Estimates from a network trained on simulations for materials that may not exist.

1. TaAl12 in Im-3: ML-r2SCAN elastic constant (C44) 33.8 GPa
2. Cr3Si (111) [Pm-3n] covered by WP2 (111) [Cmc21]: ML-r²SCAN+rVV10 shortest distance across 2.23 Å
3. K3ScCr2S6 in C2/m, at 300 K: ML-r2SCAN median lifetime (heat carriers) 7.2 ps
4. Ti3Ru2Pt in P4/mmm: ML-r2SCAN widest phonon gap 2 cm-1